Calculated results with some random noise added

According to approximate HSE06, a complex of Ga in place of one Si atom and Sc on the Si site in 4H-SiC has a 0/-1 level, VBM-referenced of 0.54 eV.